ML estimates for known or invented materials (not calculations).

With ML-r2SCAN+rVV10, we obtain for the (100) Mg₃Be₉Sb₂Te₁₅ surface in P4/m, #83 (from the bulk band edges) an ionization potential (IP) of 5.23 eV.